Estimates, from a fitted model

Table. ML-estimated heat conductivity [W/(m K)].
Zr1.12Pt0.882Ni0.098Ga0.9 is 4.8
Ca0.999Tm0.001MoO4 is 3.9
CsEu(WO4)2 is 2.8
YRuAs2 is 7.3
Ca0.62Ba0.38F2 is 3.1
Dy2Se5O13 is 1.5
YAgSe2 is 1.0
LaNiP is 8
NbAg3Se0.44S3.56 is 0.64
Rb2SrNiGeF10 is 1.1
Ba6As5H18S12N5 is 1.1
MgSiN2Dy0.0012Yb0.0188O0.03 (No. 33) is 19
Nb2PdS6 is 13
barium zirconium selenide (BaZrSe3) is 0.79
LiY(TeO3)2 is 1.5
Fe0.3Ni0.7Ge is 15
YH6C3O9 is 2.0
copper(I) phosphate (Cu3PO4) is 2.0
Zr0.69Ti0.31CoSb is 12
Ca2Sb2Ni2O is 12
Y2Cd2Hg4Te5S4 is 0.48
Sm2Te5 is 20
Er2Mn12CdSi23 is 5.1
Cd0.8Ca3.2NdB3O10 is 1.8